A fitted model's guesses for known or invented materials (not calculations)

ML-r²SCAN+rVV10 predicts that amorphous Al2O3–HfO2–SnO2–SiO2 (35.1 mol% Al2O3, 40.5 mol% HfO2, 18.9 mol% SnO2, 5.4 mol% SiO2) (remark: a learned potential made the glass) has a density ρ of 5.91 g/cm^3.
ML-DFT (r2SCAN) gives amorphous Mo68B25Si7 (remark: a learned potential made the glass) a density ρ of 8.77 g/cm^3.
ML-r²SCAN+rVV10 gives amorphous Te39Se25Ge20Sb16 (remark: a learned potential made the glass) a density ρ of 5.23 g/cm^3.
ML-r²SCAN+rVV10 predicts that amorphous Te55Se45 (remark: a learned potential made the glass) has a density ρ of 5.23 g/cm^3.
ML-DFT (r2SCAN) predicts that amorphous Zr46B32Co22 (remark: a learned potential made the glass) has a density ρ of 6.68 g/cm^3.
ML-r²SCAN+rVV10 predicts that amorphous Ge68Ga14Te13In5 (remark: a learned potential made the glass) has a density ρ of 5.47 g/cm^3.
ML-r²SCAN+rVV10 gives amorphous Hf0.4Zr0.36Al0.24O1.32N0.37 (remark: a learned potential made the glass) a density ρ of 6.93 g/cm^3.
ML-r²SCAN+rVV10 gives amorphous Al2O3–ZrO2–Lu2O3 (29.5 mol% Al2O3, 56.1 mol% ZrO2, 14.4 mol% Lu2O3) (remark: a learned potential made the glass) a density ρ of 5.49 g/cm^3.
ML-r²SCAN+rVV10 predicts that amorphous Sb44As32Se24 (remark: a learned potential made the glass) has a density ρ of 5.53 g/cm^3.
ML-DFT (r2SCAN) predicts that amorphous Fe79P14B7 (remark: a learned potential made the glass) has a density ρ of 7.16 g/cm^3.
ML-r²SCAN+rVV10 predicts that amorphous WO3-ZrO2 (molar ratio 88:12) (remark: a learned potential made the glass) has a density ρ of 5.34 g/cm^3.
ML-r²SCAN+rVV10 predicts that amorphous La70Mg30 oxide (remark: a learned potential made the glass) has a density ρ of 5.63 g/cm^3.
ML-r²SCAN+rVV10 predicts that amorphous SiO2–In2O3–Y2O3–Na2O (62.1 mol% SiO2, 22.1 mol% In2O3, 10.3 mol% Y2O3, 5.5 mol% Na2O) (remark: a learned potential made the glass) has a density ρ of 4.28 g/cm^3.
ML-r²SCAN+rVV10 gives amorphous In2O3-doped ZnO (5.8 mol% In2O3) (remark: a learned potential made the glass) a density ρ of 5.72 g/cm^3.
ML-DFT (r2SCAN) predicts that amorphous Ni74Ta10Y8La8 (remark: a learned potential made the glass) has a density ρ of 9.21 g/cm^3.
ML-r²SCAN+rVV10 predicts that amorphous Zn41Si28In26Hf5 oxide (remark: a learned potential made the glass) has a density ρ of 5.23 g/cm^3.